TlIn2S4 (I-4) | ML-DFT-HSE06 | estimated band gap 0.06 eV
Zr2RuNi (P4mm) | ML-DFT-r2SCAN | shear modulus 56 GPa
amorphous Te77S20As3 | ML-r2SCAN with HSE06's shift (remark: a learned potential made the glass; this method failed a lab check) | estimated Tauc gap 0.55 eV
BiB2O4F (P32), Bi-site Cr (CrBi), Δμ at the growth limit of lowest defect ΔH_f | ML-r2SCAN with HSE06 band edges (remark: further charges may be stable) | formation energy with Fermi level in mid gap 1.80 eV
Na3Ag3Ta2S8 (C2/c) | ML-r2SCAN+rVV10 | hole mass 2.01 m_e
Sb2S3 (P-1), Sb-site Ga (GaSb) | ML-r2SCAN+rVV10 with HSE06 band edges (remark: further charges may be stable) | transition level above valence band (0/-1) 1.55 eV
Cu (110) covered by BaF2 (111), fit 2 | ML-r2SCAN+rVV10 (remark: this method failed a lab check) | work of separation 0.76 J/m²
MgV2O6 (Pbcn), vanadium-site Si (Si_{V}), Δμ at the growth limit of lowest defect ΔH_f | ML-r2SCAN with HSE06 band edges (remark: further charges may be stable) | formation energy with Fermi level in mid gap 2.08 eV
Sc2TeSe2 (Pnma), (301)-oriented surface | ML-r2SCAN+rVV10 | surface energy 0.60 J/m2
NiSi/4H-SiC (000-1) interface | ML-DFT-r2SCAN | interface energy 1.94 J/m²
CsSmMgSe3 (Cmcm), (110)-oriented surface | ML-DFT-r2SCAN (remark: 4f levels left out) | ionization potential 4.47 eV
GaAs0.3125Sb0.6875/GaAs0.0625Sb0.9375 on GaAs(001) | ML-HSE06 + SOC (remark: this method failed a lab check) | electron barrier from the first layer into the second 0.00 eV